- PbGaS2Cl (R3m): ML-r2SCAN+rVV10 shear modulus 16.4 GPa
- calcium titanium oxide Ca2Ti3O8 (Cmmm): ML-HSE predicted band gap 3.55 eV
- CaAg(SO4)2 (P-1): ML-r²SCAN hole mass 6.1 m_e
- ReNi2Pt2 intermetallic (C2/m), (112) slab: ML-r²SCAN work function 5.33 eV
- HfAl5 (P6322): ML-r²SCAN plasma frequency 4.82 eV
- CuPoF6 (P-1): ML-r²SCAN predicted band gap 1.20 eV
- Ga (010) coating on WB (110): ML-r2SCAN+rVV10 (remark: this method failed a lab check) work of separation 2.43 J/m²
- Mg3Ba/SiO2: ML-r²SCAN (remark: a learned potential made the glass; this method failed a lab check) effective work function 2.90 eV
- CeRu2Zn2 (I4/mmm), (001) surface: ML-r²SCAN work function 2.99 eV
- germanium(IV) sulfide (P2_1/c), As_Ge defect: ML-DD-RSH-CAM (remark: further charges may be stable) transition level above valence band (0/-1) 2.86 eV
- scandium silver antimonide ScAgSb2 (P4/nmm): ML-r²SCAN phonon-limited resistivity at 300 K 24.6 μΩ cm
- Cu2HgSiSe4 (Pm), single Cu ↔ Hg site swap, charge: 0: ML-r2SCAN+rVV10 energy to exchange two nearby atoms 0.21 eV